Estimates from a network trained on simulations for possibly hypothetical materials.

1. KAtCl4 in I4/mcm: ML-r2SCAN+rVV10 shifted to the HSE06 gap direct absorption at 589 nm 0.0 per μm
2. K2Sc2SnS6 in C2/m: ML-r2SCAN+rVV10 shifted to the HSE06 gap direct absorption at 589 nm 0.0 per μm
3. C9H14N2O2Ra2 in P-1: ML-r2SCAN+rVV10 shifted to the HSE06 gap direct absorption at 589 nm 0.0 per μm
4. rhombohedral In6Sr4Te9Se12 in No. 155: ML-r2SCAN+rVV10 shifted to the HSE06 gap direct absorption at 589 nm 2.5 per μm
5. Ba2PtH4 in I4/mmm: ML-r2SCAN+rVV10 shifted to the HSE06 gap direct absorption at 589 nm 2.0 per μm
6. triclinic C14H24Br3GaN4 in No. 2: ML-r2SCAN+rVV10 shifted to the HSE06 gap direct absorption at 589 nm 0.0 per μm
7. monoclinic AlMg2CuSe4 in No. 8: ML-r2SCAN+rVV10 shifted to the HSE06 gap direct absorption at 589 nm 0.9 per μm
8. orthorhombic GaKO3 in No. 62: ML-r2SCAN shifted to the HSE06 gap direct absorption at 589 nm 0.0 per μm
9. C20H26N4SrO8 in P-1: ML-r2SCAN+rVV10 shifted to the HSE06 gap direct absorption at 589 nm 0.0 per μm
10. monoclinic AgKFrH3 in No. 11: ML-r2SCAN shifted to the HSE06 gap direct absorption at 589 nm 0.0 per μm
11. monoclinic UPb2Cs3S6 in No. 12: ML-r2SCAN shifted to the HSE06 gap + SOC direct absorption at 589 nm 0.1 per μm
12. orthorhombic TmLiK2Sb2 in No. 72: ML-r2SCAN+rVV10 shifted to the HSE06 gap direct absorption at 589 nm 0.7 per μm